Machine-learning estimates, not calculations

- F-43m AlP(111)A with a Fm-3m PtIn2(111) overlayer: estimated r2SCAN+rVV10 (remark: this method failed a lab check: work of separation) work per unit area to separate the interface into two free surfaces 1.3 J/m2
- Pm-3m MgPd(110) with a Fm-3m Co2MnSi(110) overlayer: estimated r2SCAN+rVV10 work per unit area to separate the interface into two free surfaces 3.12 J/m2
- P6_3/mcm Nb5N6(10-10) with a Fd-3m LuIr2(100) overlayer: estimated r2SCAN+rVV10 work per unit area to separate the interface into two free surfaces 4.32 J/m2
- Cmcm Ta3N5(001) with a R-3m RbLuSe2(0001) overlayer: estimated r2SCAN+rVV10 work per unit area to separate the interface into two free surfaces 0.36 J/m2
- C2/m HgCdO2(11-1) with a P6_3/mmc Pt2Si3(10-10) overlayer: estimated r2SCAN+rVV10 (remark: this method failed a lab check: work of separation) work per unit area to separate the interface into two free surfaces 1.72 J/m2
- F-43m GaP(100) with a Pnma ZrGe(010) overlayer: estimated r2SCAN+rVV10 (remark: this method failed a lab check: work of separation) work per unit area to separate the interface into two free surfaces 1.86 J/m2
- I4/mcm Pt3Ge(101) with a Fm-3m ThP(100) overlayer: estimated r2SCAN+rVV10 work per unit area to separate the interface into two free surfaces 2.75 J/m2
- P6_3/mmc Ho(10-11) with a Pmmn Cu3Sn(021) overlayer: estimated r2SCAN+rVV10 work per unit area to separate the interface into two free surfaces 2.74 J/m2